Neural-network predictions for possibly hypothetical materials:

With ML-r²SCAN+rVV10, we obtain for Rb2PtBr6 [Cmc2_1, No. 36] (remark: without LO-TO splitting) a highest zone-center phonon of 241 cm-1.
Calculations on Zr3SiO8 [P-43m] with ML-r²SCAN (remark: without LO-TO splitting) yield a highest zone-center phonon of 839 cm-1.
Calculations on GeTe6O13 [P1, No. 1] with ML-r²SCAN (remark: without LO-TO splitting) yield a highest zone-center phonon of 822 cm-1.
Calculations on ZrRuZn4 [F-43m] with ML-r²SCAN (remark: without LO-TO splitting) yield a highest zone-center phonon of 293 cm-1.
Calculations on Pt2In3 [P-3m1, No. 164] with ML-r²SCAN (remark: without LO-TO splitting) yield a highest zone-center phonon of 171 cm-1.
With ML-r²SCAN+rVV10, we obtain for Li2MgBr4 [Pnma, No. 62] (remark: without LO-TO splitting) a highest zone-center phonon of 363 cm-1.
With ML-r²SCAN, we obtain for Th2SnN2 [I4/mmm, No. 139] (remark: without LO-TO splitting) a highest zone-center phonon of 568 cm-1.
With ML-r²SCANh, we obtain for RbBeCrS3 [Cmcm, No. 63] (remark: without LO-TO splitting) a highest zone-center phonon of 578 cm-1.
With ML-r²SCAN, we obtain for KCrS2 [R-3m, No. 166] (remark: without LO-TO splitting) a highest zone-center phonon of 337 cm-1.
Calculations on Li2TbSbO5 [P2/c] with ML-r²SCAN (remark: without LO-TO splitting) yield a highest zone-center phonon of 745 cm-1.
With ML-r²SCAN, we obtain for BaCu4TiS(PS4)4 [P42_12, No. 90] (remark: without LO-TO splitting) a highest zone-center phonon of 597 cm-1.
Calculations on MgZrMnF8 [P6_3/mmc, No. 194] with ML-r²SCAN+U (remark: without LO-TO splitting) yield a highest zone-center phonon of 646 cm-1.
Calculations on CaTi2SnO6 [R3m] with ML-r²SCANh (remark: without LO-TO splitting) yield a highest zone-center phonon of 810 cm-1.
Calculations on Sc5Al5Sb4Se9 [P4mm, No. 99] with ML-r²SCAN+rVV10 (remark: without LO-TO splitting) yield a highest zone-center phonon of 394 cm-1.
With ML-r²SCAN0, we obtain for InSbO4 [I4_1md, No. 109] (remark: without LO-TO splitting) a highest zone-center phonon of 806 cm-1.
Calculations on LaBiSe3 [P2_1/m, No. 11] with ML-r²SCAN+rVV10 (remark: without LO-TO splitting) yield a highest zone-center phonon of 193 cm-1.
With ML-r²SCAN+rVV10, we obtain for Ba2Ag8S7 [P21/m] (remark: without LO-TO splitting) a highest zone-center phonon of 339 cm-1.
With ML-r²SCAN, we obtain for Hf12Zr3Cu3Se16S8 [Cm, No. 8] (remark: without LO-TO splitting) a highest zone-center phonon of 341 cm-1.
Calculations on Ga4GeO4 [Pa-3, No. 205] with ML-HSEsol (remark: without LO-TO splitting) yield a highest zone-center phonon of 696 cm-1.
With ML-r²SCAN, we obtain for C16H16N4O [P-1, No. 2] (remark: without LO-TO splitting) a highest zone-center phonon of 3265 cm-1.
Calculations on MgAlCrO4 [Imma] with ML-r²SCAN+U (remark: without LO-TO splitting) yield a highest zone-center phonon of 731 cm-1.
With ML-r²SCAN, we obtain for Ga2Si2As2TeSe [P-1] (remark: without LO-TO splitting) a highest zone-center phonon of 448 cm-1.
With ML-r²SCAN+rVV10, we obtain for Tb2GeI2 [R-3m, No. 166] (remark: without LO-TO splitting) a highest zone-center phonon of 197 cm-1.
With ML-r²SCAN, we obtain for LiAc(SO4)2 [P-3m1, No. 164] (remark: without LO-TO splitting) a highest zone-center phonon of 1233 cm-1.
With ML-r²SCAN, we obtain for GdY2Cu3S6 [Pnma, No. 62] (remark: without LO-TO splitting) a highest zone-center phonon of 355 cm-1.
With ML-r²SCAN+U, we obtain for double perovskite La2CoMnO6 [P2_1/c, No. 14] (remark: without LO-TO splitting) a highest zone-center phonon of 630 cm-1.
With ML-r²SCAN, we obtain for GeC [I-42d, No. 122] (remark: without LO-TO splitting) a highest zone-center phonon of 806 cm-1.
Calculations on LaBi2Al5S12 [I4_1/acd, No. 142] with ML-r²SCAN (remark: without LO-TO splitting) yield a highest zone-center phonon of 525 cm-1.
Calculations on ZnCoIrSr6 [P-31c] with ML-r²SCAN+U (remark: without LO-TO splitting) yield a highest zone-center phonon of 177 cm-1.
With ML-r²SCAN+rVV10, we obtain for Sb2Te2In [R3m] (remark: without LO-TO splitting) a highest zone-center phonon of 153 cm-1.
With ML-r²SCAN, we obtain for Ba2GaSbO6 [P21/m] (remark: without LO-TO splitting) a highest zone-center phonon of 757 cm-1.
With ML-r²SCAN+U, we obtain for NiZr2O5 [Pnma] (remark: without LO-TO splitting) a highest zone-center phonon of 743 cm-1.